Approximate values from a learned model (not calculations):

ML-r²SCAN+rVV10 run on silicon aluminum magnesium tantalum oxide glass (Al/(Si+Al+Mg+Ta) = 0.29, Ta/(Si+Al+Mg+Ta) = 0.19, Mg/(Si+Al+Mg+Ta) = 0.18) (remark: a learned potential made the glass) finished: E_form = -3.04 eV per atom
ML-r²SCAN+rVV10 run on amorphous Al58La28Hf7Y7 oxynitride with 39% N (remark: a learned potential made the glass) finished: E_form = -2.64 eV per atom
ML-r²SCAN+rVV10 run on SiTaON glass (20.4 at.% Si, 18.8 at.% Ta, 6.7 at.% O and 54.1 at.% N) (remark: a learned potential made the glass) finished: E_form = -1.35 eV per atom
ML-r²SCAN+rVV10 run on Te-Ge-Se-Si glass (26 at.% Ge, 23 at.% Se and 20 at.% Si, balance Te) (remark: a learned potential made the glass) finished: E_form = -0.06 eV per atom
ML-r²SCAN+rVV10 run on hafnium calcium germanium zirconium oxide glass (Ca/(Hf+Ca+Ge+Zr) = 0.17, Ge/(Hf+Ca+Ge+Zr) = 0.17, Zr/(Hf+Ca+Ge+Zr) = 0.13) (remark: a learned potential made the glass) finished: E_form = -3.34 eV per atom
ML-r²SCAN+rVV10 run on hafnium gallium tantalum oxide glass (Ga/(Hf+Ga+Ta) = 0.44, Ta/(Hf+Ga+Ta) = 0.11) (remark: a learned potential made the glass) finished: E_form = -2.95 eV per atom
ML-r²SCAN+rVV10 run on S-Si-Ag glass (23 at.% Si and 10 at.% Ag, balance S) (remark: a learned potential made the glass) finished: E_form = -0.41 eV per atom
ML-r²SCAN+rVV10 run on amorphous Zn62Te20Si18 oxide (remark: a learned potential made the glass) finished: E_form = -1.86 eV per atom
ML-r²SCAN+rVV10 run on amorphous B69Hf31 oxide (remark: a learned potential made the glass) finished: E_form = -2.95 eV per atom
ML-r²SCAN+rVV10 run on germanium niobium zinc oxide glass (Nb/(Ge+Nb+Zn) = 0.27, Zn/(Ge+Nb+Zn) = 0.06) (remark: a learned potential made the glass) finished: E_form = -2.05 eV per atom
ML-r²SCAN+rVV10 run on Sb-Se-S glass (39 at.% Se and 20 at.% S, balance Sb) (remark: a learned potential made the glass) finished: E_form = -0.19 eV per atom
ML-r²SCAN+rVV10 run on gallium hafnium oxide glass (Ga0.98Hf0.02O1.51) (remark: a learned potential made the glass) finished: E_form = -2.05 eV per atom
ML-r²SCAN+rVV10 run on silicon calcium strontium barium oxide glass (Si0.85Ca0.1Sr0.03Ba0.02O1.85) (remark: a learned potential made the glass) finished: E_form = -3.03 eV per atom
ML-r²SCAN+rVV10 run on amorphous C71B18N11 at 2.769 g/cm³ (remark: a learned potential made the glass) finished: E_form = 0.33 eV per atom
ML-r²SCAN+rVV10 run on Se-Ge-Sb glass (20 at.% Ge and 18 at.% Sb, balance Se) (remark: a learned potential made the glass) finished: E_form = -0.19 eV per atom
ML-r²SCAN+rVV10 run on TiTeAlON glass (24.4 at.% Ti, 11.8 at.% Te, 1.9 at.% Al, 34.6 at.% O and 27.2 at.% N) (remark: a learned potential made the glass) finished: E_form = -1.92 eV per atom
ML-r²SCAN+rVV10 run on niobium titanium oxide glass (Nb0.89Ti0.11O2.445) (remark: a learned potential made the glass) finished: E_form = -2.88 eV per atom
ML-r²SCAN+rVV10 run on yttrium tantalum oxide glass (Ta/(Y+Ta) = 0.45) (remark: a learned potential made the glass) finished: E_form = -3.51 eV per atom
ML-r²SCAN+rVV10 run on amorphous Ge24Si14Te33Se29 (remark: a learned potential made the glass) finished: E_form = -0.11 eV per atom
ML-r²SCAN+rVV10 run on Ti-Te-Sn-Si glass (29 at.% Te, 19 at.% Sn and 8 at.% Si, balance Ti) (remark: a learned potential made the glass) finished: E_form = -0.34 eV per atom
ML-r²SCAN+rVV10 run on boron silicon phosphorus oxide glass (Si/(B+Si+P) = 0.38, P/(B+Si+P) = 0.24) (remark: a learned potential made the glass) finished: E_form = -2.62 eV per atom
ML-r²SCAN+rVV10 run on tin indium magnesium oxide glass (In/(Sn+In+Mg) = 0.27, Mg/(Sn+In+Mg) = 0.23) (remark: a learned potential made the glass) finished: E_form = -1.98 eV per atom
ML-r²SCAN+rVV10 run on amorphous Hf61Si26Ta13 oxide (remark: a learned potential made the glass) finished: E_form = -3.40 eV per atom
ML-DFT-r2SCAN run on N-Ti-B-Nb glass (18 at.% Ti, 15 at.% B and 7 at.% Nb, balance N) (remark: a learned potential made the glass) finished: E_form = -1.26 eV per atom
ML-r²SCAN+rVV10 run on zinc bismuth oxide glass (Zn0.78Bi0.22O1.11) (remark: a learned potential made the glass) finished: E_form = -1.44 eV per atom
ML-r²SCAN+rVV10 run on indium hafnium zinc oxide glass (In0.79Hf0.14Zn0.07O1.535) (remark: a learned potential made the glass) finished: E_form = -2.08 eV per atom
ML-r²SCAN+rVV10 run on C-Si-O glass (9 at.% Si and 7 at.% O, balance C, ρ = 2.537 g/cm³) (remark: a learned potential made the glass) finished: E_form = 0.28 eV per atom
ML-r²SCAN+rVV10 run on Sn-Ti-O glass (cation ratio Sn:Ti = 64:36) (remark: a learned potential made the glass) finished: E_form = -2.31 eV per atom
ML-r²SCAN+rVV10 run on silicon zirconium calcium oxide glass (Zr/(Si+Zr+Ca) = 0.34, Ca/(Si+Zr+Ca) = 0.06) (remark: a learned potential made the glass) finished: E_form = -3.21 eV per atom
ML-DFT-r2SCAN run on amorphous Zr72Co19Mo9 (remark: a learned potential made the glass) finished: E_form = 0.03 eV per atom
ML-r²SCAN+rVV10 run on amorphous In68Si24N8 oxide (remark: a learned potential made the glass) finished: E_form = -2.12 eV per atom
ML-r²SCAN+rVV10 run on amorphous In36Sn26Zn23W15 oxide (remark: a learned potential made the glass) finished: E_form = -1.84 eV per atom